Surrogate-model predictions

compound & theory & remark & work of separation [J/m²] \\
\hline
film of PrMg(100) (Pm-3m) on Ca2ZnN2(001) (I4/mmm) & ML-r2SCAN+rVV10 & this method failed a lab check: work of separation & 1.4 \\
Cu(111)/HfO2(001) (baddeleyite type) & ML-r2SCAN+rVV10 & this method failed a lab check: a work of adhesion's change between two substrates & 1.07 \\